Fe2Mo4O9 (space group P-3) by ML-r²SCAN+U -> shear modulus G 62 GPa